Estimates, from a fitted model

# ML-estimated volume per atom [Å³]; ML-estimated thermal conductivity [W m⁻¹ K⁻¹]; ML-estimated bulk modulus [gigapascals]; ML-estimated Debye characteristic temperature [K]
H$_{4}$C$_{4}$SNBrO 12.76, 1.74, 10.2, 220
rubidium dysprosium selenide RbDySe$_{2}$ (No. 166) 30.2, 2.19, 39.8, 220
Mn$_{6}$Mg$_{3}$As$_{4}$P$_{2}$ 18.79, 3.63, 57, 320
EuNi$_{3}$ intermetallic 15.02, 11.4, 111, 280
MoBiC$_{8}$O$_{8}$F$_{12}$ 13.93, 1.34, 12.1, 210
gadolinium nickel germanide Gd$_{9}$Ni$_{10}$Ge$_{10}$ 18.05, 10.2, 104, 290
CrSbBr3 29.0, 0.99, 18.2, 160
ordered Ba$_{0.5}$Sr$_{0.5}$MnSF 19.67, 2.43, 59, 300
SbO$_{7}$C$_{5}$N$_{2}$Cl$_{4}$ 18.52, 1.62, 8.9, 190
CuCoPO 11.90, 17.5, 151, 370
Ag2WMoS6 19.91, 1.37, 45.6, 210
EuGe3H2Li3O10 (Pnma) 11.45, 2.96, 72, 410
cesium palladium selenide Cs$_{4}$Pd$_{3}$Se$_{14}$ 31.6, 1.02, 15.0, 130
Mg$_{4}$Ba$_{2}$BAs$_{5}$ 24.9, 1.92, 44.0, 270
RbB$_{6}$Cl$_{6}$ 21.0, 1.74, 12.3, 200
Cs2MoBr5.52I0.48 34.8, 0.53, 12.3, 120